Predictions of a model fitted to DFT for real and hypothetical materials

With ML-r2SCAN+U, we obtain for Ge and V on each other's sites in VGeO(PO4)2 (P4/ncc) (charge: 0) a formation energy of a pair of neighbouring anti-site defects of 2.5 eV.

Calculations on Fm-3m HfN (100)/R-3m BaTiF6 (11-20) with ML-r2SCAN+rVV10 with HSE06 band edges (remark: this method failed a lab check) yield an electron injection barrier of 0.5 eV.

Calculations on P6_3/mmc Be (0001)/P2_13 RuSi (100) with ML-r2SCAN+rVV10 with HSE06 band edges (remark: this method failed a lab check) yield an electron injection barrier of 0.4 eV.

With ML-DFT (r2SCAN), we obtain for crystalline YZrN2 on top of amorphous Al2O3, with 7 interfacial O atoms per nm² (remark: a learned potential made the glass; this method failed a lab check) a metal gate effective work function of 4.3 eV.

Calculations on an I4/mcm Zr2Ni (110)/Fm-3m LaS (100) stack with ML-r2SCAN+rVV10 (remark: this method failed a lab check) yield a work of separation of 1.9 J m-2.

Calculations on Li2BaNi3O8 (P4332) with ML-hybrid DFT (HSE06) yield a predicted energy band gap of 2.8 eV.

With ML-DFT (r2SCAN), we obtain for the (001) surface of MgCuAl3 (Pnma) a work function φ of 4.0 eV.

With ML-r2SCAN+rVV10, we obtain for Li8InSi3O12 (P2) an E_f of -2.5 eV per atom.

With ML-r2SCAN+rVV10 with HSE06 band edges, we obtain for Cu3Au(111) on Sn-ended SrSnO3(010) (orthorhombic perovskite structure) an electron injection barrier of 1.1 eV.

With ML-r2SCAN+U, we obtain for trigonal SrMn(AsO4)2 (P-3) (remark: without LO-TO splitting) a highest Γ-point phonon frequency of 944 cm-1.

With ML-r2SCAN+rVV10, we obtain for triclinic H3C3N2 (P1) a predicted energy band gap of 3.2 eV.

With ML-r2SCAN+rVV10, we obtain for a-Hf–La–Zr–O (17.2 at.% Hf, 15.4 at.% La, 3.2 at.% Zr and 64.1 at.% O) (remark: a learned potential made the glass) a formation energy of -3.8 eV per atom.

With ML-DFT (r2SCAN), we obtain for WBP metallic glass (atomic ratio W:B:P = 65:10:25) (remark: a learned potential made the glass; the modulus is about 15% above a fully relaxed glass's) a Young's modulus of 223 GPa.

With ML-r2SCAN+U, we obtain for SrMnO3 (Pnma) (at 300 K) an isotopically pure lattice thermal conductivity of 6 W/(m K).

With an ML model of a learned potential, we obtain for amorphous Ga–As–S (21 at.% Ga, 31 at.% As and 48 at.% S) a specific mass of 3.5 g/cc.

Calculations on a-Al38.4Sc1.6O60 with ML-r2SCAN with HSE06's shift (remark: a learned potential made the glass; this method failed a lab check) yield a predicted band gap energy by the Tauc method of 5.8 eV.